formula	symmetry	theory	spectral reflectance R(λ) at 550 nm [%]
antiperovskite Ti₃AlC	-	ML-r2SCAN	51.9
Sr₃Cu₄Mg₄	Immm	ML-r2SCAN	69.5
Hf5GaIn3	P63/mcm	ML-r2SCAN	50.0
ScHfPdAu	F4̄3m	ML-r2SCAN	38.7
Ca4Mg8Ga6Hg4Rh17	R3m	ML-r2SCAN	58.1
Sc₇Co₂Ga₂	Cmmm	ML-r2SCAN	49.7
HfZrSnC	P6̄m2	ML-r2SCAN	47.2
SmPd₂As₂	Pm	ML-r2SCAN	45.8
Ca2Mg2InGa3	Cm	ML-r2SCAN	62.0
Sc₂₂P₆AuC₅	Cmcm	ML-r2SCAN	37.0
Ca₃Hf₂VN₆	I2₁2₁2₁	ML-r2SCAN	29.9
Ti₂Nb₂In	C2/m	ML-r2SCAN	56.1
La3Au4Zn7	C2/m	ML-r2SCAN	63.6
RhIn₆	P4/mmm	ML-r2SCAN	77.0
Sr₅AgGa₂	I4/mcm	ML-r2SCAN	60.1
LiHfMgZn₂FeAg₂	P4/mmm	ML-r2SCAN	57.1